Estimates only: a machine-learned model predicted what each named method would give, and no value below is a calculation or measurement. Some random noise has been added.

We consider interstitial Cr next to interstitial O in diamond-cubic Ge (Fd-3m), for which the ML-estimated hybrid DFT (HSE06) binding energy (positive if they attract) (between neutral defects) is 0.86 eV.
Method: ML-estimated r2SCAN+rVV10; property: relaxed interfacial work of separation; structure: the interface between TiN(001) and HfSi(111) containing 2.1e14 atoms/cm² of B (remark: this method has passed no lab check, and failed one on pairs that react); value: 2.1 J m⁻².
The ML-estimated hybrid DFT (HSE06) association energy (positive if bound) for neutral defects for a Ge–Hf defect pair (Ge(Si)–Hf(i)) in diamond cubic silicon is -0.25 eV.
What does ML-estimated DFT (r2SCAN) give for the interfacial segregation energy of As substituting for Ge at the junction of Yb (fcc) and Ge(110) (remark: an idealized interface)? -2.0 eV.
System: the Ag_Ga-Re_Ga complex in zinc-blende gallium(III) antimonide; functional: ML-estimated hybrid DFT (HSE06); pair binding energy (neutral defects, isolated defects minus complex): about 0.5 eV.
With exchange and correlation described by ML-estimated hybrid DFT (HSE06), the association energy for neutral pair from neutral constituents (energy cost of separating the pair) for the Na-Ti pair (Na$_\text{i}$–Ti$_\text{i}$) in tungstenite (WS$_{2}$) (P6$_{3}$/mmc, #194) is about 0.6 eV.
If you need the relaxed separation work for a film of CuAu(101) on Ru-ended RuSi(111) with 1.3e15 Cl atoms per square centimetre at the interface (remark: this method has passed no lab check, and failed one on pairs that react), ML-estimated r2SCAN+rVV10 gives 1.64 J m⁻².
ML-estimated hybrid DFT (HSE06) | a vacancy of Y next to H on O's site in cubic Y2O3 (Ia-3) | Eb (positive if bound) for neutral pair from neutral constituents | 2.39 eV
The predicted total cluster binding energy for a vacancy with two B and two Bi on neighbouring lattice sites in diamond cubic Si (Fd-3m) (remark: all defects neutral), using ML-estimated hybrid DFT (HSE06), is 5.57 eV.
For a La dopant on a Si site neighboring Cu in an interstitial position in zinc-blende SiGe (F-43m, an ordered alloy), we find the ML-estimated hybrid DFT (HSE06) binding energy for neutral defects (> 0 is attractive) to be 2.4 eV.
With exchange and correlation described by ML-estimated hybrid DFT (HSE06), the binding energy of the complex (> 0 is attractive) for neutral pair from neutral constituents for interstitial Au next to interstitial F in diamond-cubic Ge (Fd-3m) is about 1.1 eV.
For Fe(110) bonded to Pd-ended PdCoO₂(0001) with 11.7 atoms of P per square nanometre in between (remark: not checked against measurements), the ML-estimated DFT (r2SCAN) relaxed separation work is 3.9 J m⁻².
With exchange and correlation described by ML-estimated hybrid DFT (HSE06), the association energy (neutral pair from neutral constituents, energy released on pairing) for the nitrogen interstitial adjacent to silicon replacing tellurium in cubic zinc telluride is 3.2 eV.
The work of separation (relaxed separated slabs minus the joined interface, per unit area, with the impurity on its preferred side) that ML-estimated DFT (r2SCAN) assigns to the Ag(001)/polar orthorhombic hafnia-structured HfO₂(210) interface with 7.9e14 atoms/cm² of Si (remark: not checked against measurements) is 0.6 J m⁻².
In this work, the association energy for neutral pair from neutral constituents (positive = bound) for Y on Si's site next to interstitial vanadium in zinc-blende SiGe (F-43m, an ordered alloy) at the ML-estimated hybrid DFT (HSE06) level is 2.2 eV.
Turning to W(110)/MgO(001) with B at 0.25 monolayer coverage between film and substrate (remark: not checked against measurements), the ML-estimated DFT (r2SCAN) film-substrate work of separation (including relaxation, with the impurity remaining on the surface where it is more stable) amounts to about 1.28 J m⁻².
The short answer is that the ML-estimated DFT (r2SCAN) relaxed separation energy per unit area for an overlayer of Cr(110) on YAlO₃(001) with 0.75 ML of Cr at the buried interface (remark: not checked against measurements) is 1.86 J m⁻².
With ML-estimated hybrid DFT (HSE06), the E$_{bind}$ for neutral pair from neutral constituents (energy cost of separating the pair) for a P monovacancy next to Be substituting for Ga in zinc-blende gallium phosphide is 2.4 eV.
